Values estimated by a neural network for possibly hypothetical materials (not simulated directly).

When Ga(010)/Ca-terminated CaSnO3(010) is calculated with ML-r²SCAN+rVV10 with HSE06 band edges, the electron barrier is 0.35 eV.
When TaPd6Cd (P3, #143) is calculated with ML-r²SCAN, quasi-harmonic to first order, the mean linear thermal expansion at 300 K by r2SCAN is 11.7 10⁻⁶/K.
When the interface of Hg0.6875Cd0.3125Te with Hg0.375Mg0.625Te, pseudomorphic on Hg0.4375Mg0.5625Te(110) is calculated with ML-HSE06+SOC (remark: this method failed a lab check), the hole barrier from the first layer into the second is 0.55 eV.
When the interface of In0.5625Ga0.4375As0.875P0.125 with InAs, pseudomorphic on InP(001) is calculated with ML-HSE06+SOC (remark: this method failed a lab check), the hole barrier from the first layer into the second is -0.18 eV.
We ran an ML model of a dielectric-dependent hybrid+SOC on the interface of β-Ga2O3 with β-Al0.5In0.5GaO3, pseudomorphic on β-Ga2O3(−201) (remark: this method failed a lab check) and found that its hole barrier from the first layer into the second is -0.41 eV.
When Rb2MnH5 (P4/mmm, #123) is calculated with ML-r2SCAN (remark: without LO-TO splitting), the highest zone-center phonon is 1529 cm⁻¹.
We ran an ML model of a dielectric-dependent hybrid+SOC on the interface of β-Al1.25Ga0.75O3 with β-In0.25Ga1.75O3, pseudomorphic on β-AlIn0.25Ga0.75O3(001) (remark: this method failed a lab check) and found that its hole barrier from the first layer into the second is -0.22 eV.
When Li2PbSr3O6 (Pmm2) is calculated with ML-r2SCAN, the electron effective mass is 0.52 electron masses.
When cubic MgAg(110) on a monoclinic Ba2TiO4(10-1) substrate is calculated with ML-r²SCAN+rVV10 with HSE06 band edges (remark: this method failed a lab check), the electron barrier is 1.57 eV.
When cubic Ag(100) grown on hexagonal Ti3Se4(10-10) is calculated with ML-r²SCAN+rVV10 (remark: this method failed a lab check), the work of separation is 1.27 J/m².
We ran ML-r2SCAN on Sr4YIn6Au4 (Pnma, #62) and found that its bulk modulus is 53 GPa.
We ran ML-r2SCAN on melt-quenched amorphous Si0.86Mg0.09B0.05O1.89 (remark: a learned potential made the glass) and found that its static dielectric constant is 4.21.